Estimates for ideal, clean interfaces

We ran surrogate r2SCAN+rVV10 on a hcp Os(10-10)/rock-salt HgPo(100) stack and found that its work of separation is 2.37 J/m². We ran surrogate r2SCAN+rVV10 on Pnma IrSi(010) on Pm-3m NdCd(111) and found that its work of separation is 3.13 J/m². When a cubic TaIr3(111)/hexagonal WS2(0001) stack is calculated with surrogate r2SCAN+rVV10 (remark: this method failed a lab check: work of separation), the work of separation is 1.3 J/m². When Amm2 BaTiO3(100) on Fd-3m Si(111) is calculated with surrogate r2SCAN+rVV10, the work of separation is 1.96 J/m². When I4/mmm NbPd3(001) on F-43m ZrCoBi(100) is calculated with surrogate r2SCAN+rVV10 (remark: this method failed a lab check: work of separation), the work of separation is 3.48 J/m². When a D8m V5Si3(100)/cubic PbTe(100) stack is calculated with surrogate r2SCAN+rVV10 (remark: this method failed a lab check: work of separation), the work of separation is 2.27 J/m². We ran surrogate r2SCAN+rVV10 on an orthorhombic CoB(001)/orthorhombic SrCaGe(100) stack (remark: this method failed a lab check: work of separation) and found that its work of separation is 2 J/m². When Ccce AuSn4(010) on P213 RuSi(100) is calculated with surrogate r2SCAN+rVV10 (remark: this method failed a lab check: work of separation), the work of separation is 2.24 J/m². We ran surrogate r2SCAN+rVV10 on a tetragonal HfH2(101)/tetragonal Si3Ge(210) [diamond structure (310)] stack (remark: this method failed a lab check: work of separation) and found that its work of separation is 2.06 J/m². We ran surrogate r2SCAN+rVV10 on Fm-3m InTe(100) on Fm-3m YH2(111) and found that its work of separation is 1.35 J/m². We ran surrogate r2SCAN+rVV10 on a tetragonal Ti5Se4(110)/hexagonal Pt2Ge(10-11) stack and found that its work of separation is 1.91 J/m². We ran surrogate r2SCAN+rVV10 on Fm-3m Al(100) on Pnma PdSi(101) and found that its work of separation is 2.32 J/m².